Surrogate-model predictions

formula & theory & remark & W$_{sep}$ [J/m^2] \\
\hline
Fm-3m Ca(100) on Pm-3m RbAu(110) & surrogate r2SCAN+rVV10 & this method failed a lab check: work of separation & 1.1 \\
rhombohedral ZnGeO$_3$(0001) with a cubic Na$_2$Se(111) overlayer & surrogate r2SCAN+rVV10 & - & 1.48 \\
tetragonal MgSiAs$_2$(001) with a cubic RuAl(100) overlayer & surrogate r2SCAN+rVV10 & this method failed a lab check: work of separation & 4.35 \\
Im-3m Li(100) on Pm-3m LuPd(100) & surrogate r2SCAN+rVV10 & - & 2.2 \\
cubic Co(100) with an orthorhombic WP$_2$(010) overlayer & surrogate r2SCAN+rVV10 & - & 3.05 \\
hexagonal Mg(0001) with a tetragonal Zr$_3$Te(101) overlayer & surrogate r2SCAN+rVV10 & - & 1.59 \\
orthorhombic ScGe(010) with an orthorhombic V$_2$B$_3$(111) overlayer & surrogate r2SCAN+rVV10 & - & 2.59 \\
Cmc21 Ag2GeS3(100) on I41/amd ScVO4(100) & surrogate r2SCAN+rVV10 & - & 0.36 \\
Pm-3m ScPt(110) on P63/mmc Tc(10-10) & surrogate r2SCAN+rVV10 & - & 3.74 \\
I4/mmm Pt2Si(112) on Fd-3m YIr2(100) & surrogate r2SCAN+rVV10 & - & 3.75 \\
Pd(001) on LaInO3(001) (orthorhombic perovskite structure) & surrogate r2SCAN+rVV10 & this method failed a lab check: a work of adhesion's change between two substrates & 1.68 \\
cubic Fe$_3$Al(100) with a monoclinic NbSb$_2$(20$\bar{1}$) overlayer & surrogate r2SCAN+rVV10 & - & 2.56 \\
orthorhombic TaNi$_3$(010) with a tetragonal Ir$_3$Si(101) overlayer & surrogate r2SCAN+rVV10 & - & 5.25 \\
cubic Rb$_2$O(111) with a tetragonal Pr$_2$O$_2$Te(101) overlayer & surrogate r2SCAN+rVV10 & - & 0.93 \\
Fm-3m YP(100) on Fd-3m LaPt2(110) & surrogate r2SCAN+rVV10 & - & 2.13 \\
orthorhombic Nb$_5$B$_6$(010) with a hexagonal Tb(10$\bar{1}$1) overlayer & surrogate r2SCAN+rVV10 & - & 3.55 \\